ML-PBE0 gives AcScO3 (space group Pnma, orthorhombic) (remark: without LO-TO splitting) a highest optical phonon frequency at Γ of 677 cm⁻¹.

ML-r²SCAN+rVV10 gives SrCuGaSe3 (space group P-1, triclinic) (remark: without LO-TO splitting) a highest optical phonon frequency at Γ of 262 cm⁻¹.

ML-r²SCAN+U gives BaLaCo2O5 (space group P1, triclinic) (remark: without LO-TO splitting) a highest optical phonon frequency at Γ of 623 cm⁻¹.

ML-DFT (r2SCAN) gives Pt3IrO8 (space group P6_3mc, hexagonal) (remark: without LO-TO splitting) a highest optical phonon frequency at Γ of 675 cm⁻¹.

ML-r²SCAN+rVV10 predicts that RbK2Ag3As2 (space group R-3m) (remark: without LO-TO splitting) has a highest optical phonon frequency at Γ of 231 cm⁻¹.

ML-r²SCAN+rVV10 gives Rb2NaIn3Te6 (space group R-3c, rhombohedral) (remark: without LO-TO splitting) a highest optical phonon frequency at Γ of 187 cm⁻¹.

ML-DFT (r2SCAN) predicts that Cs2RbFe(CAs)6 (space group P21/c) (remark: without LO-TO splitting) has a highest optical phonon frequency at Γ of 1625 cm⁻¹.

ML-r²SCAN+rVV10 gives KNa2CuBr4 (space group Cmcm) (remark: without LO-TO splitting) a highest optical phonon frequency at Γ of 204 cm⁻¹.

ML-DFT (r2SCAN) predicts that ZnAl2O4 (space group P2_1/c, monoclinic) (remark: without LO-TO splitting) has a highest optical phonon frequency at Γ of 927 cm⁻¹.

ML-DFT (r2SCAN) gives GdYbV2O8 (space group I-4m2, tetragonal) (remark: without LO-TO splitting) a highest optical phonon frequency at Γ of 915 cm⁻¹.

ML-DFT (r2SCAN) predicts that TaVW (space group Imma, orthorhombic) (remark: without LO-TO splitting) has a highest optical phonon frequency at Γ of 374 cm⁻¹.

ML-DFT (r2SCAN) gives KSrInTe3 (space group Cmcm) (remark: without LO-TO splitting) a highest optical phonon frequency at Γ of 177 cm⁻¹.

ML-r²SCAN+U predicts that InAl(BO3)2 (space group R-3, rhombohedral) (remark: without LO-TO splitting) has a highest optical phonon frequency at Γ of 1255 cm⁻¹.

ML-DFT (r2SCAN) gives Zr2Sc6N5 (space group R32) (remark: without LO-TO splitting) a highest optical phonon frequency at Γ of 552 cm⁻¹.

ML-r²SCAN+U gives FeTiSnO6 (space group Cm, monoclinic) (remark: without LO-TO splitting) a highest optical phonon frequency at Γ of 767 cm⁻¹.

ML-DFT (r2SCAN) gives CaY2IrO6 (space group P2_1/c, monoclinic) (remark: without LO-TO splitting) a highest optical phonon frequency at Γ of 663 cm⁻¹.

ML-DFT (r2SCAN) predicts that Mn5Co5Rh4 (space group R-3m, rhombohedral) (remark: without LO-TO splitting) has a highest optical phonon frequency at Γ of 275 cm⁻¹.

ML-DFT (r2SCAN) gives Y3Mg3Ir2AuO9 (space group P2_12_12, orthorhombic) (remark: without LO-TO splitting) a highest optical phonon frequency at Γ of 703 cm⁻¹.

ML-r²SCAN+rVV10 predicts that antarcticite (CaCl2·6H2O) (remark: without LO-TO splitting) has a highest optical phonon frequency at Γ of 3713 cm⁻¹.

ML-r²SCAN+rVV10 gives BeSi3As2 (space group P-4m2) (remark: without LO-TO splitting) a highest optical phonon frequency at Γ of 575 cm⁻¹.

ML-r²SCAN+U gives Ba15Cu8SnO24 (space group C2) (remark: without LO-TO splitting) a highest optical phonon frequency at Γ of 584 cm⁻¹.

ML-r²SCAN+rVV10 gives CaAl2Cl8 (space group P2/c, monoclinic) (remark: without LO-TO splitting) a highest optical phonon frequency at Γ of 552 cm⁻¹.

ML-DFT (r2SCAN) predicts that FrK5F6 (space group C2/m) (remark: without LO-TO splitting) has a highest optical phonon frequency at Γ of 281 cm⁻¹.

ML-DFT (r2SCAN) predicts that Li2ZnSiO4 (space group Pc, monoclinic) (remark: without LO-TO splitting) has a highest optical phonon frequency at Γ of 917 cm⁻¹.